Surrogate-model predictions

formula & method & remark & result \\
\hline
cubic PbSe(110) covered by orthorhombic ZrSi$_{2}$(001) & estimated r2SCAN+rVV10 & this method failed a lab check: work of separation & interface separation energy 0.97 J/m² \\
P-3m1 NiTe2(0001) on R-3m PtTe(0001) & estimated r2SCAN+rVV10 & - & interface separation energy 0.69 J/m² \\
tetragonal Zr$_{2}$Si(101) covered by orthorhombic ZrSi$_{2}$(010) & estimated r2SCAN+rVV10 & - & interface separation energy 3.63 J/m² \\
Pm-3m TiRu(100) on P6/mmm LaZn5(11-21) & estimated r2SCAN+rVV10 & - & interface separation energy 3.82 J/m² \\
Pd(001) on AlN(11−20) (wurtzite structure) & estimated r2SCAN+rVV10 & this method failed its lab check & work of interfacial separation per unit area 2.46 J/m² \\
hexagonal NiSb(10$\bar{1}$1) covered by cubic YPt$_{3}$(100) & estimated r2SCAN+rVV10 & - & interface separation energy 3.43 J/m² \\
cubic RbGeI$_{3}$(110) covered by orthorhombic Sr$_{3}$Sn$_{2}$O$_{7}$(100) & estimated r2SCAN+rVV10 & - & interface separation energy 0.25 J/m² \\
P4/mmm CoPt(101) on Cmcm V2B3(010) & estimated r2SCAN+rVV10 & - & interface separation energy 4.59 J/m² \\
monoclinic V$_{2}$Se$_{9}$(110) covered by rhombohedral ZnSnF$_{6}$(01$\bar{1}$2) & estimated r2SCAN+rVV10 & - & interface separation energy 0.23 J/m² \\
orthorhombic YAlO$_{3}$(110) covered by hexagonal BaAl$_{2}$O$_{4}$(0001) & estimated r2SCAN+rVV10 & - & interface separation energy 2.17 J/m² \\
trigonal Tm$_{2}$O$_{2}$S(0001) covered by trigonal InSiTe$_{3}$(0001) & estimated r2SCAN+rVV10 & - & interface separation energy 0.3 J/m² \\
tetragonal MnAl(201) covered by cubic RuAl(110) & estimated r2SCAN+rVV10 & - & interface separation energy 3.51 J/m² \\
orthorhombic FeAl$_{6}$(100) covered by cubic TbHg(110) & estimated r2SCAN+rVV10 & - & interface separation energy 2.31 J/m² \\
tetragonal YSi$_{2}$(103) covered by tetragonal Fe$_{2}$B(211) & estimated r2SCAN+rVV10 & - & interface separation energy 2.9 J/m² \\
P21/c La2Si2O7(001) on I41/amd TaBO4(110) & estimated r2SCAN+rVV10 & - & interface separation energy 1.46 J/m² \\
cubic Li$_{2}$AgSb(110) covered by cubic ZnS(110) & estimated r2SCAN+rVV10 & - & interface separation energy 0.62 J/m² \\